Rough figures, taken from calculations and perturbed at random.

For Mo(100) [Im-3m] on top of BaTe(100) [Fm-3m] (remark: this method failed a lab check: work of separation), the approximate r²SCAN+rVV10 ideal work of separation is 1.5 J/m².
The approximate hybrid DFT (HSE06) metastable (+4/+3) defect level below the bottom of the conduction band for S on O's site next to Zn on Ga's site in beta-Ga2O3 (C2/m) is 3.73 eV.
In this work, the ideal work of separation for La(0001) [P63/mmc] on top of ZnSnF6(01-12) [R-3] (remark: this method failed a lab check: work of separation) at the approximate r²SCAN+rVV10 level is 7.0 J/m².
Applied to a bilayer with MoSeTe on top of WSSe (remark: this method failed a lab check: barrier for holes), approximate r²SCAN+rVV10 with HSE06 band edges gives the ΔEv (WSSe relative to MoSeTe) as 0.01 eV.
We report the approximate r²SCAN+rVV10 with HSE06 band edges ΔEv (LaLuO3 relative to Rh2S3) for Pnma LaLuO3(001) on Pbcn Rh2S3(001) as about -2.30 eV.
The segregation energy normalized by the number of defects obtained with approximate r²SCAN (Ansatz, on a learned potential's structure, mesh ang: 32) for a Σ5(310) boundary in molybdenum with C in interstice 1, O in interstice 2 and another C replacing the tightly packed host atom is -1.82 eV.
Approximate DFT (r2SCAN) predicts the migration barrier for 3D diffusion for Ga interstitial migration in zinc blende BN (#216, charge state +1) to be 5.39 eV.
Density functional theory with approximate HSE06 + SOC puts the electron injection barrier shift for the S_Si defect coordinated to 2 Ge and 2 Si at site 2 in plane 4 of Si0.5Ge0.5/a-Ti0.50(Si,Ge)0.50 junction sample 13 at -0.8 eV.
The migration barrier for 3D diffusion for P interstitial migration in ordered zinc blende SiGe (#216, charge state +1), according to approximate hybrid DFT (HSE06), is 0.02 eV.
Going by approximate hybrid DFT (HSE06), the E_mig within the (0 0 1) plane for Zn interstitial migration in 4H-SiC (#186, charge state 0) should be 0.69 eV.
This section concerns C_Ge or C_Si at the Si0.5Ge0.5/Si(111) interface (1.95×10¹⁴ per cm²) (remark: the alloy is an ordered stand-in), whose partitioning energy (bulk Si0.5Ge0.5 minus bulk Si) in approximate hybrid DFT (HSE06) is 0.1 eV.
The table lists the approximate DFT (r2SCAN) E_bind (isolated defects minus complex) for (Al_Ga–N_i)^× from Al_Ga^× + N_i^× for Al on Ga's site next to interstitial N in wurtzite GaN (P63mc) as about 0.16 eV.
